Surrogate-model predictions

ML-estimated hybrid DFT (HSE06) gives C on Si's site next to F on Si's site in 3C-SiC (F-43m) (remark: shallow levels aren't counted) a (3+/2+) defect level above the top of the valence band of 0.28 eV.